Neural-network predictions.

Crystal; Space group; System; Functional; Remark; Result
magnesium gallium phosphide Mg3Ga3P5; P2/m, No. 10; (001) surface; ML-DFT (r2SCAN); -; ionisation energy 4.4 eV
strontium copper plutonium selenide SrCuPuSe3; Cmcm, No. 63; -; ML-hybrid DFT (HSE06); -; estimated energy gap 1.3 eV
lanthanum nickel tin germanide La2Ni3SnGe4; P-4m2, No. 115; La and Ge on each other's sites, charge: 0; ML-DFT (r2SCAN); -; energy cost of swapping two nearby atoms 3.4 eV
rhombohedral bismuth (0001) on a triclinic Te3SeO8 (001) substrate; -; -; ML-r2SCAN+rVV10 with HSE06 band edges; this method failed a lab check; Schottky barrier Φn 1.0 eV
Zr5TaSb3; Immm; Zr and Sb on each other's sites, charge: 0; ML-DFT (r2SCAN); -; energy cost of swapping two nearby atoms 2.2 eV
TaO(IO3); Pca21, No. 29; -; ML-r2SCAN+rVV10; without LO-TO splitting; top zone-centre optical mode 910 cm⁻¹
Sr3La4O9; Cc; -; ML-DFT (r2SCAN); -; bulk elastic modulus 102 GPa
Pt8Cu4Pb intermetallic; I4/mmm, No. 139; (101) surface; ML-DFT (r2SCAN); -; surface formation energy 1.5 J/m^2
single-layer germanium selenide contacted by nickel disilicide (111); -; -; ML-r2SCAN+rVV10; -; unrelaxed W_sep 1.1 J/m^2
tetragonal indium (110) on a rhombohedral germanium telluride (11-20) substrate; -; -; ML-r2SCAN+rVV10 with HSE06 band edges; this method failed a lab check; Schottky barrier Φn 0.6 eV
gallium aluminum antimonide Ga6Al7Sb13; R3, No. 146; H interstitial (H_i); an ML model of the study of a defect (r2SCAN+rVV10, against HSE06's band edges); further charges may be stable; defect formation energy for a midgap Fermi level, minimized over the allowed atomic chemical potentials 1.6 eV
glassy Co0.54B0.21Fe0.16Si0.09; -; -; ML-DFT (r2SCAN); a learned potential made the glass; mass density ρm 7.7 g/cm3